Estimates for ideal, clean interfaces

{"compound": "film of orthorhombic Cr3C2(101) on tetragonal CuAlSe2(101)", "method": "ML-estimated r2SCAN+rVV10", "remark": "this method failed a lab check: work of separation", "work of separation [J/m²]": 1.9}
{"compound": "film of body-centered cubic Li(100) on tetragonal Zr5Te4(110)", "method": "ML-estimated r2SCAN+rVV10", "work of separation [J/m²]": 1}